Estimates, from a fitted model

# ML-estimated elastic constant C12 [GPa]; ML-estimated Debye temperature Θ_D [kelvin]; ML-estimated melting point T_m [K]; ML-estimated formation enthalpy per atom [eV/atom]; ML-estimated volume per atom V₀ [Å³ per atom]
Fe0.62Mn0.38 | 100, 433, 1552, -0.03, 12.2
Nb0.59Mo0.41 | 140, 338, 2440, -0.11, 16.9
As7Fe3 | 54, 489, 1302, -0.28, 15.6
Ag0.84Ge0.16 | 90, 212, 920, 0.03, 16.9
PdMnCl6 | 12, 207, 510, -0.9, 23
BiH3 | 11, 147, 322, 0.28, 16.3
Fe1.01Ni2.99 | 150, 465, 1668, -0.11, 11.1
Li2MgO | 29, 591, 1123, -1.5, 12.8